Task: estimate the ML-r²SCAN+rVV10 result for HfS3(001) (P2_1/m) with a Pb(100) (Fm-3m) overlayer (remark: this method failed a lab check).
Answer: work of separation 0.4 J/m²

Task: estimate the ML-r²SCAN+rVV10 result for amorphous Al39Sn36Se25 oxide (remark: a learned potential made the glass).
Answer: density 4.9 g/cm³